Surrogate-model predictions

[ML-HSE06] polar orthorhombic HfO2, Ta replacing a Hf atom beside a Sc atom occupying a Hf site: binding energy (positive if they attract) (Sc_Hf(-1) + Ta_Hf(+1) → Sc_Hf–Ta_Hf(0)) = 0.26 eV
[estimated HSE06] 3C-SiC (F-43m), nearest-neighbor pair of S in place of one Si atom and P replacing a Si atom: binding energy of the neutral pair = 0.35 eV